These calculated values have been blurred a little, so none is exact

## ZrSiO4 (I41/amd), F_O-V_O pair [+1], zircon-type
approximate r2SCAN results
remark: At the highest saddle the closed shell isn't the lowest electronic state
kinetic barrier to long-range diffusion (in all three dimensions): 4.03 eV